Estimated by a model fitted to DFT

InGaZnO4 (P2/m), Be on Zn's site next to Ge on Ga's site, an ordered alloy | ML-predicted HSE06 | binding energy (positive if they attract) (between neutral defects): 0.03 eV
theta-Al$_{2}$O$_{3}$, Nb–N defect pair (Nb$_\text{Al}$–N$_\text{i}$) | ML-estimated HSE06 | binding energy (positive if they attract) (Nb_Al(+2) + N_i(+1) → Nb_Al–N_i(+3)): -1.15 eV
monoclinic ZrO$_{2}$, N–Ni defect pair (N$_\text{i}$–Ni$_\text{i}$) | surrogate HSE06 | binding energy (positive if they attract) (N_i(0) + Ni_i(+1) → N_i–Ni_i(+1)): 0.84 eV
HfO2 (Pca21), I on O's site next to interstitial K | ML-predicted HSE06 | binding energy (positive if they attract) (I_O(-1) + K_i(+1) → I_O–K_i(0)): 0.56 eV
rhombohedral LaAlO3 (R-3c), Fe on La's site next to interstitial H | surrogate HSE06 | binding energy (positive if they attract) (Fe_La(0) + H_i(+1) → Fe_La–H_i(+1)): 0.74 eV
wurtzite AlN (P6$_{3}$mc), pair made of Ga at the Al position and interstitial vanadium | ML-predicted HSE06 | binding energy (positive if they attract) (Ga_Al(0) + vanadium_i(+3) → Ga_Al–vanadium_i(+3)): 0.07 eV
zinc-blende GaAs (F-43m), Be–Sc defect pair (Be$_\text{Ga}$–Sc$_\text{Ga}$) | surrogate HSE06 | binding energy (positive if they attract) (Be_Ga(-1) + Sc_Ga(0) → Be_Ga–Sc_Ga(-1)): 0.03 eV
4H-SiC (P6$_{3}$mc), Cl–Ni defect pair (Cl$_\text{i}$–Ni$_\text{i}$) | estimated HSE06 | binding energy (positive if they attract) (Cl_i(+1) + Ni_i(0) → Cl_i–Ni_i(+1)): 0.72 eV
zinc-blende SiGe (F-43m), Sb on Si's site next to interstitial H, an ordered alloy | ML-estimated HSE06 | binding energy (positive if they attract) (Sb_Si(+1) + H_i(-1) → Sb_Si–H_i(0)): 0.55 eV
cubic ZnTe, Si–H defect pair (Si$_\text{Zn}$–H$_\text{i}$) | ML-HSE06 | binding energy (positive if they attract) (between neutral defects): 1.99 eV
tungstenite (WS$_{2}$) (P6$_{3}$/mmc), La–Nb defect pair (La$_\text{W}$–Nb$_\text{W}$) | ML-HSE06 | binding energy (positive if they attract) (La_W(0) + Nb_W(-1) → La_W–Nb_W(-1)): 0.17 eV
wurtzite GaN, Hf–Li defect pair (Hf$_\text{Ga}$–Li$_\text{Ga}$) | ML-estimated HSE06 | binding energy (positive if they attract) (Hf_Ga(+1) + Li_Ga(-2) → Hf_Ga–Li_Ga(-1)): 1.19 eV